Estimated by a model fitted to DFT

Compound & Method & Work of separation W$_{sep}$ [J/m²] \\
\hline
P-3m1 CaI2(0001) on R-3c FeBO3(0001) & ML-predicted r²SCAN+rVV10 & 0.27 \\